Estimates from a network trained on simulations for possibly hypothetical materials (not first-principles results)

ML-r²SCAN+rVV10 predicts that Mn14H8S2Se8 in P-1, No. 2 has a valence-band hole effective mass of 2.1 m0.
ML-r²SCAN+rVV10 predicts that Ba2CaPbSe4 in P2/m, No. 10 has a valence-band hole effective mass of 0.7 m0.
ML-r2SCAN meta-GGA gives SrLa2H8 in C2/m a valence-band hole effective mass of 0.8 m0.
ML-r²SCAN+rVV10, averaged at 300 K predicts that RbHg(SeO3)I2 in P-1, No. 2 has a ⟨m_h*⟩ of 4 m0.
ML-r²SCAN+U predicts that FrTi2V3S2O15 in C2/c, No. 15 has a valence-band hole effective mass of 12 m0.
ML-r²SCAN+rVV10 predicts that CdAl2SiN4 in P-42m, No. 111 has a valence-band hole effective mass of 1.2 m0.
ML-r²SCAN+rVV10 gives MgSc2O4 in Fd-3m a valence-band hole effective mass of 2.3 m0.
ML-r2SCAN meta-GGA predicts that CsKCdCl4 in P2, No. 3 has a valence-band hole effective mass of 2.8 m0.
ML-r²SCAN+rVV10 gives Tl2Nb4O11 in C2/m, No. 12 a valence-band hole effective mass of 3.0 m0.
ML-r²SCAN+rVV10 gives Cs3HF2 in I4/mmm, No. 139 a valence-band hole effective mass of 1.4 m0.
ML-r²SCAN+rVV10 predicts that C17H16Y2O4 in P-1, No. 2 has a valence-band hole effective mass of 8 m0.
ML-r²SCAN+U predicts that FeO2 (iron dioxide) in Imm2, No. 44 has a valence-band hole effective mass of 3 m0.